According to ML-r²SCAN+rVV10 with HSE06 band edges, N on Se's site in Zn2TeSe in Cm (remark: further charges may be stable) has a (0/−) level relative to the valence band maximum of 0.0 eV.

At the ML-r²SCAN+rVV10 with HSE06 band edges level, monolayer WSSe (Se side down) supported on V(110) (remark: this method failed a lab check) shows a Schottky barrier Φ_n of 1.0 eV.

At the ML-r²SCAN+rVV10 level, amorphous Ge55Zr23Y22 oxide (remark: a learned potential made the glass) shows a formation energy per atom of -2.6 eV per atom.

At the ML-HSE level, SrRuBr6 in P63mc shows an estimated band gap of 1.4 eV.

At the ML-r²SCAN level, amorphous Ti47Zr46Nb7 oxide (remark: a learned potential made the glass) shows a static k value of 27.

At the ML-r²SCAN+rVV10 with HSE06 band edges level, Os(0001) on Li2O(110) (antifluorite structure) shows a Schottky barrier Φ_n of 3.7 eV.

At the ML-r²SCAN+rVV10 level, a two-layer InSI slab (remark: this method failed a lab check) shows a work of separation W_sep of 0.21 J m-2.

According to ML-r²SCAN, orthorhombic Ge3Rh3Ta in Cmcm has an E_f of -0.4 eV per atom.

According to ML-HSE, Al_Sn in triclinic potassium orthostannate in P-1 (remark: further charges may be stable) has a (0/−) level relative to the valence band maximum of 1.9 eV.

According to ML-r²SCAN, La8RuTa7O31N in P1 has an elastic shear modulus of 68 GPa.

According to ML-r²SCAN, Sc3Ga5O12 in Pmc21 has an ε_s of 16.

At the ML-r²SCAN+rVV10 with HSE06 band edges level, monolayer GaS supported on NiSi2(111) (remark: this method failed a lab check) shows a Schottky barrier Φ_n of 1.0 eV.

At the ML-r²SCAN+rVV10 level, amorphous GeSbTeSe (atomic ratio Ge:Sb:Te:Se = 21:22:28:29) (remark: a learned potential made the glass) shows a formation energy per atom of -0.1 eV per atom.

At the ML-HSE06 + spin-orbit coupling level, In0.3125Ga0.6875As0.375Sb0.625/GaP0.5Sb0.5 on GaSb(110) (remark: this method failed a lab check) shows a valence band step from GaP0.5Sb0.5 to In0.3125Ga0.6875As0.375Sb0.625 of 0.0 eV.

According to ML-r²SCAN, a monoclinic As6Hf4Ru7(110) slab in P2_1/m has a vacuum work function of 4.2 eV.

According to ML-r²SCAN+rVV10, TiN(100) (Fm-3m) deposited on Sr2PdO3(101) (Immm) (remark: this method failed a lab check) has a W_sep of 1.0 J m-2.

At the ML-r²SCAN level, an isolated Pd solute atom in platinum shows an enthalpy of dissolution of the solute from its elemental form of -0.2 eV.

At the ML-r²SCAN level, Ba3Y2Si3 in C2/c shows an E_f of -0.5 eV per atom.

According to ML-r²SCAN, quasi-harmonic to first order, trigonal F6KLiRe in P-31c has a direction-averaged linear expansion coefficient α_L(300 K) computed with the r2SCAN functional of 25 ppm/°C.

According to ML-r²SCAN+U, monoclinic Ge6MoO12S in C2/m has an E_f of -1.6 eV per atom.

At the ML-HSE level, tetragonal AlH5Rb2 in P4/mmm shows an estimated band gap of 3.3 eV.

At the ML-HSE06 + spin-orbit coupling level, ZnS0.5625Te0.4375/In0.3125Al0.4375Ga0.25As on In0.375Al0.625As(001) (remark: this method failed a lab check) shows a conduction band step from ZnS0.5625Te0.4375 to In0.3125Al0.4375Ga0.25As of -0.3 eV.

At the ML-r²SCAN level, a neutral N vacancy in Ti7MoN8 in Amm2 (N-rich) shows an energy of formation of 1.5 eV.

At the ML-r²SCAN level, amorphous Si–La–Ta–O (18.6 at.% Si, 13.3 at.% La, 3.2 at.% Ta and 65 at.% O) (remark: a learned potential made the glass) shows a formation energy per atom of -3.3 eV per atom.